Rough figures, taken from calculations and perturbed at random

1. 4H-silicon carbide in P63mc, vacancy–H complex (V_C–H_i): approximate hybrid DFT (HSE06) binding energy (positive if they attract) (Fermi level at mid-gap) 2.36 eV
2. baddeleyite-type hafnium oxide, Ba–La complex (BaHf–LaHf): approximate hybrid DFT (HSE06) (remark: the host may rearrange around Ba_Hf–La_Hf(-1); the host may rearrange around Ba_Hf(0)) binding energy (positive if they attract) (Ba_Hf(0) + La_Hf(-1) → Ba_Hf–La_Hf(-1)) 0.04 eV
3. ordered Hf0.5Zr0.5O2 in Pc, Ga–Sr complex (GaHf–SrHf), ordered alloy structure: approximate hybrid DFT (HSE06) (remark: the host may rearrange around Ga_Hf–Sr_Hf(-1)) transition level above valence band (-1/-3) 1.07 eV